Estimates for ideal, clean interfaces

- V₆Si₅(110) on a Sr(0001) substrate: ML-r2SCAN+rVV10 work of separation 2.13 J/m²